Estimates, from a fitted model

Q: What is the ML-estimated Debye characteristic temperature of H7C1.96Ru0.04N6O [P21/c]?
A: 324 kelvins.
ML-estimated Debye θ of OAu at 300 K: 126 kelvin
Inset: Sr3ZnPdO6 (strontium zinc palladium oxide); ML-estimated Debye temperature = 380 kelvin.
IIRC the ML-estimated θ_D of Sr2CuTe0.62S0.38O6 is around 370 K.
ML-estimated Debye temperature [Sc3Se4 (scandium selenide)] = 336 K
Here we consider InS2Au2, which has an ML-estimated Debye characteristic temperature of 141 K.
One useful number: Y2Ge2Mo7O28 has an ML-estimated Debye temperature θ_D of 340 K.
Figure 3. Structure of ZrInSe2, whose ML-estimated characteristic Debye temperature is 191 K.